Output of a DFT surrogate for known or invented materials

## TiCr2/InAlP2(001) interface
ML-r²SCAN results
interface energy: -0.07 J/m²

## Y5Sn3/β-Ga2O3(-201) interface
ML-r²SCAN results
interface energy: -4.57 J/m²

## Nb3Te/GaP(001) interface
ML-r²SCAN results
interface energy: 0.28 J/m²

## AgZn/3C-SiC(001) interface
ML-r²SCAN results
interface energy: 1.73 J/m²

## YSi/CdS(10-10) interface
ML-r²SCAN results
interface energy: -1.39 J/m²

## Ta3Au/Si(110) interface
ML-r²SCAN results
interface energy: 0.53 J/m²

## MoB/AlGaN2(0001) interface
ML-r²SCAN results
interface energy: 2.19 J/m²

## Yb3Si5/c-BN(001) interface
ML-r²SCAN results
interface energy: 3.73 J/m²

## NbZn3/ZnO(000-1) interface
ML-r²SCAN results
interface energy: 0.97 J/m²

## YCu5/c-BN(110) interface
ML-r²SCAN results
interface energy: 3.17 J/m²

## Pd3P/Si(110) interface
ML-r²SCAN results
interface energy: -0.07 J/m²

## Ti2N on ZnTe(001)
ML-r²SCAN results
interface energy: 0.95 J/m²

## Sn/InGaAs2(110) interface
ML-r²SCAN results
interface energy: 0.40 J/m²

## PtSi/ZnSe(001) interface
ML-r²SCAN results
interface energy: 1.00 J/m²

## Sm/GaAs(001) interface
ML-r²SCAN results
interface energy: -3.64 J/m²

## RhIn/BP(001) interface
ML-r²SCAN results
interface energy: 0.97 J/m²